A fitted model's guesses (not calculations)

[ML-r2SCAN] Zr4As2Pt5Rh5 [Fmm2]: interband ε2 (1.25 eV) = 30
[ML-r2SCAN] Ga3IrNi6Ru2W3 [P4/mmm]: interband ε2 (1.25 eV) = 43
[ML-r2SCAN] MoPd4Ta [I4/mcm]: interband ε2 (1.25 eV) = 30
[ML-r2SCAN] Ni2FeGe2 [C2/m]: interband ε2 (1.25 eV) = 31